Surrogate-model predictions

Task: estimate the ML-predicted r2SCAN result for Zr_C with a neighbouring V_C carrying total charge -2 in SiC (3C).
Answer: energy barrier for diffusion (excluding formation) 5.29 eV

Q: What does ML-estimated r2SCAN give for Ru_i carrying total charge +1 in Cu2O in Pn-3m (cuprite)?
A: The rate-limiting migration barrier is 0.96 eV.

Task: estimate the estimated r2SCAN result for Cu on interstitial sites carrying total charge +1 in HfZrO4 in Pc (ordered ferroelectric).
Answer: migration energy 1.16 eV

Task: estimate the estimated r2SCAN result for the +1 state of Mn(i) in bixbyite Sc2O3.
Answer: activation energy for migration 1.36 eV